Machine-learning estimates, not calculations

formula & symmetry & case & theory & result \\
\hline
cubic O$_{3}$Sc$_{2}$ & - & Li interstitial adjacent to the Ni interstitial & ML-estimated HSE06 & binding energy of the complex ((Li$_\text{i}$–Ni$_\text{i}$)$^{2+}$ formed from Li$_\text{i}^{+}$ + Ni$_\text{i}^{+}$, energy released on pairing) -0.18 eV \\
cubic O$_{3}$Y$_{2}$ & - & N-on-O substitution adjacent to the N interstitial & ML-estimated HSE06 & binding energy of the complex ((N$_\text{O}$–N$_\text{i}$)$^{0}$ formed from N$_\text{O}^{0}$ + N$_\text{i}^{0}$, energy released on pairing) 1.89 eV \\
theta-Al$_{2}$O$_{3}$ & - & La-on-Al substitution adjacent to a Ti-on-Al substitution & ML-estimated HSE06 & binding energy of the complex (E$_{F}$ at the CBM, energy released on pairing) 0.29 eV \\
ferroelectric orthorhombic HfO$_{2}$ & - & Lu-on-Hf substitution adjacent to a Sr-on-Hf substitution & estimated HSE06 & binding energy of the complex (E$_{F}$ at the CBM, energy released on pairing) -0.3 eV \\
C & Fd$\bar{3}$m, #227 & substitutional Al atom adjacent to the vanadium interstitial & ML-predicted HSE06 & binding energy of the complex (E$_{F}$ at the VBM, energy released on pairing) 2.23 eV \\
zinc-blende ZnSe & F-43m & Mn on Zn's site next to N on Se's site & estimated HSE06 & binding energy of the complex ((Mn$_\text{Zn}$–N$_\text{Se}$)$^{-}$ formed from Mn$_\text{Zn}^{0}$ + N$_\text{Se}^{-}$, energy released on pairing) 0.26 eV \\
hexagonal La$_{2}$O$_{3}$ & P$\bar{3}$m1, #164 & Hf-on-La substitution adjacent to a P-on-La substitution & ML-estimated HSE06 & binding energy of the complex ((Hf$_\text{La}$–P$_\text{La}$)$^{3-}$ formed from Hf$_\text{La}^{0}$ + P$_\text{La}^{3-}$, energy released on pairing) 0.81 eV \\
2H-Se$_{2}$W & P6$_{3}$/mmc, #194 & Cd-on-W substitution adjacent to a N-on-Se substitution & estimated HSE06 & binding energy of the complex ((Cd$_\text{W}$–N$_\text{Se}$)$^{-}$ formed from Cd$_\text{W}^{0}$ + N$_\text{Se}^{-}$, energy released on pairing) 0.38 eV \\